{"formula": "Al0.1875Ga0.8125As0.9375Sb0.0625/Hg0.375Zn0.625S on GaAs(001)", "xc": "ML-HSE06+SOC", "remark": "this method failed a lab check", "barrier height for holes going from Al₀.₁₈₇₅Ga₀.₈₁₂₅As₀.₉₃₇₅Sb₀.₀₆₂₅ to Hg₀.₃₇₅Zn₀.₆₂₅S [eV]": 1.1}
{"formula": "GaAs0.625Sb0.375/In0.9375Al0.0625P on GaAs(001)", "xc": "ML-HSE06+SOC", "remark": "this method failed a lab check", "barrier height for holes going from GaAs₀.₆₂₅Sb₀.₃₇₅ to In₀.₉₃₇₅Al₀.₀₆₂₅P [eV]": 0.9}
{"formula": "Zn₀.₇₅Cd₀.₂₅S₀.₈₁₂₅Se₀.₁₈₇₅/Al₀.₂₅Ga₀.₇₅As interface grown on AlAs₀.₉₃₇₅Sb₀.₀₆₂₅(001)", "xc": "ML-HSE06+SOC", "remark": "this method failed a lab check", "barrier height for holes going from Zn₀.₇₅Cd₀.₂₅S₀.₈₁₂₅Se₀.₁₈₇₅ to Al₀.₂₅Ga₀.₇₅As [eV]": -1.2}
{"formula": "In₀.₈₁₂₅Ga₀.₁₈₇₅As/ZnS₀.₁₂₅Se₀.₈₇₅ interface grown on GaAs(110)", "xc": "ML-HSE06+SOC", "remark": "this method failed a lab check", "barrier height for holes going from In₀.₈₁₂₅Ga₀.₁₈₇₅As to ZnS₀.₁₂₅Se₀.₈₇₅ [eV]": 1.3}
{"formula": "Al0.4375Ga0.5625As/In0.25Al0.625Ga0.125P on GaP(001)", "xc": "ML-HSE06+SOC", "remark": "this method failed a lab check", "barrier height for holes going from Al₀.₄₃₇₅Ga₀.₅₆₂₅As to In₀.₂₅Al₀.₆₂₅Ga₀.₁₂₅P [eV]": 0.7}
{"formula": "Al₀.₃₇₅Ga₀.₆₂₅As/MgS interface grown on GaAs(110)", "xc": "ML-HSE06+SOC", "remark": "this method failed a lab check", "barrier height for holes going from Al₀.₃₇₅Ga₀.₆₂₅As to MgS [eV]": 2.5}
{"formula": "Si0.25Ge0.75/Si0.03125Ge0.875Sn0.09375 on Si0.75Ge0.25(001)", "xc": "ML-HSE06+SOC", "remark": "this method failed a lab check", "barrier height for holes going from Si₀.₂₅Ge₀.₇₅ to Si₀.₀₃₁₂₅Ge₀.₈₇₅Sn₀.₀₉₃₇₅ [eV]": -0.4}
{"formula": "In₀.₂₅Al₀.₁₂₅Ga₀.₆₂₅N/In₀.₁₂₅Al₀.₈₇₅N interface grown on GaN(0001)", "xc": "ML-HSE06+SOC", "remark": "this method failed a lab check", "barrier height for holes going from In₀.₂₅Al₀.₁₂₅Ga₀.₆₂₅N to In₀.₁₂₅Al₀.₈₇₅N [eV]": 0.6}
{"formula": "GaAs₀.₆₈₇₅Sb₀.₃₁₂₅/Zn₀.₅₆₂₅Cd₀.₄₃₇₅Se interface grown on InP(001)", "xc": "ML-HSE06+SOC", "remark": "this method failed a lab check", "barrier height for holes going from GaAs₀.₆₈₇₅Sb₀.₃₁₂₅ to Zn₀.₅₆₂₅Cd₀.₄₃₇₅Se [eV]": 1.2}
{"formula": "In₀.₄₃₇₅Ga₀.₅₆₂₅As₀.₂₅P₀.₇₅/In₀.₃₇₅Ga₀.₆₂₅As₀.₉₃₇₅P₀.₀₆₂₅ interface grown on In₀.₆₂₅Ga₀.₃₇₅As₀.₅Sb₀.₅(001)", "xc": "ML-HSE06+SOC", "remark": "this method failed a lab check", "barrier height for holes going from In₀.₄₃₇₅Ga₀.₅₆₂₅As₀.₂₅P₀.₇₅ to In₀.₃₇₅Ga₀.₆₂₅As₀.₉₃₇₅P₀.₀₆₂₅ [eV]": -0.2}
{"formula": "GaAs0.3125Sb0.6875/In0.5Al0.5As0.5Sb0.5 on InP(110)", "xc": "ML-HSE06+SOC", "remark": "this method failed a lab check", "barrier height for holes going from GaAs₀.₃₁₂₅Sb₀.₆₈₇₅ to In₀.₅Al₀.₅As₀.₅Sb₀.₅ [eV]": 0.2}
{"formula": "ZnSe/In0.4375Al0.0625Ga0.5P on GaAs(001)", "xc": "ML-HSE06+SOC", "remark": "this method failed a lab check", "barrier height for holes going from ZnSe to In₀.₄₃₇₅Al₀.₀₆₂₅Ga₀.₅P [eV]": -0.4}
{"formula": "In₀.₂₅Ga₀.₇₅As₀.₆₂₅P₀.₃₇₅/Zn₀.₈₇₅Cd₀.₁₂₅Se interface grown on GaAs(001)", "xc": "ML-HSE06+SOC", "remark": "this method failed a lab check", "barrier height for holes going from In₀.₂₅Ga₀.₇₅As₀.₆₂₅P₀.₃₇₅ to Zn₀.₈₇₅Cd₀.₁₂₅Se [eV]": 0.7}
{"formula": "Si₀.₃₇₅Ge₀.₆₂₅/Ge interface grown on Si₀.₈₄₃₇₅Ge₀.₁₅₆₂₅(001)", "xc": "ML-HSE06+SOC", "remark": "this method failed a lab check", "barrier height for holes going from Si₀.₃₇₅Ge₀.₆₂₅ to Ge [eV]": -0.4}
{"formula": "Al₀.₁₂₅Ga₀.₈₇₅As₀.₅₆₂₅Sb₀.₄₃₇₅/In₀.₃₇₅Al₀.₂₅Ga₀.₃₇₅As interface grown on GaAs(001)", "xc": "ML-HSE06+SOC", "remark": "this method failed a lab check", "barrier height for holes going from Al₀.₁₂₅Ga₀.₈₇₅As₀.₅₆₂₅Sb₀.₄₃₇₅ to In₀.₃₇₅Al₀.₂₅Ga₀.₃₇₅As [eV]": 0.5}
{"formula": "In₀.₁₈₇₅Ga₀.₈₁₂₅Sb/AlAs₀.₃₁₂₅Sb₀.₆₈₇₅ interface grown on InP(001)", "xc": "ML-HSE06+SOC", "remark": "this method failed a lab check", "barrier height for holes going from In₀.₁₈₇₅Ga₀.₈₁₂₅Sb to AlAs₀.₃₁₂₅Sb₀.₆₈₇₅ [eV]": 0.8}